# Machine-learning estimates for materials that may not exist (not first-principles results)

Bi3SbTe6 (P21/m), (001) surface | ML-r²SCAN+rVV10 | surface energy 0.21 J m-2
interface between In(101) and rock salt-type BaO(110) | ML-r²SCAN+rVV10 with HSE06 band edges | n-type Schottky barrier 0.39 eV
Ca3Al2GaN5 (Pnma) | ML-r²SCAN+rVV10 | effective mass of a hole (m*$_{h}$) 1.39 m₀
a-Si$_{2}$N$_{3}$ (2.266 g/cm3) | ML-r²SCAN+rVV10 (remark: a learned potential made the glass) | per-atom formation energy -0.87 eV/atom
MgAl2GeSb4 (P-42m), (101) surface | ML-r²SCAN+rVV10 | surface energy 0.70 J m-2
C$_{4}$H$_{4}$O$_{4}$Pb (Cm) | ML-r²SCAN+rVV10 | conduction-band effective mass 2.03 m₀
Au$_{4}$Ti (0001) surface (P312) | ML-RPBE | E$_{vac}$ − E$_{F}$ 4.56 eV
ordered Cd$_{0.5}$Zn$_{0.5}$SnAs$_{2}$ (I$\bar{4}$), interstitial H | an ML model of the study of a defect (r²SCAN+rVV10, against HSE06's band edges) (remark: further charges may be stable) | defect formation energy (DFE) with E$_{F}$ at the center of the band gap, under defect-favoring growth conditions 1.29 eV
Al–Ge–Sb metallic glass (86 at.% Al, 9 at.% Ge and 5 at.% Sb) | ML-r²SCAN+rVV10 (remark: a learned potential made the glass) | modulus of elasticity 78 GPa
CuCo$_{2}$ (Cmcm) | ML-r²SCAN | ħω_p 6.63 eV
a-SiO$_{2}$/(Al,Po)O$_{x}$/a-HfO$_{2}$ (Al:Po = 50:50 in the interlayer) | ML-r²SCAN (remark: a learned potential made the glass; this method failed a lab check; the HfO2 is largely crystalline) | threshold voltage shift -0.600 V
MoIn$_{2}$SbO$_{8}$ (P$\bar{1}$) | ML-r²SCAN+U | conduction-band effective mass 1.90 m₀